Estimates, from a fitted model

# ML-estimated coefficient of thermal conductivity [W/(m K)]; ML-estimated enthalpy of formation [eV/atom]
GeNdO11V3 | 2.5, -2.6
Ba2.86Ru0.14Al2Mn3O12H0.28 | 2.2, -2.7
Cu3O18STi6 | 2.8, -2.5
Ba4Gd0.7In0.3B3O10 | 1.5, -3.1
Cd2Ge | 12, 0.01
As8PPt3 | 7.1, -0.39
Er2Gd2Ho2O21Si6 | 2.8, -3.6
S2SmTl | 1.2, -1.7